Estimated by a model fitted to DFT

o-HfO2 [Pca21], nearest-neighbor pair of substitutional copper on the hafnium sublattice and carbon on the hafnium site
functional: ML-estimated HSE06
remark: shallow levels aren't counted
transition level above valence band (+3/+2): 0.43 eV